Predictions of a model fitted to DFT for materials that may not exist (not calculations).

At the ML-r2SCAN level, a dilute Al solute in Ta [Im-3m] shows a heat of solution from its element of -0.41 eV.

According to ML-r2SCAN, the (010) surface plane of Al10Ge2N8O7 [No. 14] has an ionization energy of 5.94 eV.

At the ML-r²SCAN+D3 level, As–Sb–Se glass (27 at.% As, 22 at.% Sb and 51 at.% Se) (remark: a learned potential made the glass) shows a formation energy of -0.07 eV/atom.

At the ML-r2SCAN level, the (0001) surface plane of CaAl(BO3)F2 [No. 190] shows a surface energy of 0.69 J/m2.